SnOI2 in #29
functional: ML-r²SCAN+rVV10 and r²SCAN
average LO phonon energy: 28.7 meV

Ba2BAlO5 in #74
functional: ML-r2SCAN
average LO phonon energy: 52.7 meV

La2(WO4)3 in #167
functional: ML-r2SCAN
average LO phonon energy: 50.9 meV

AuAlP2S6 in C2
functional: ML-r²SCAN+rVV10 and r²SCAN
average LO phonon energy: 36.5 meV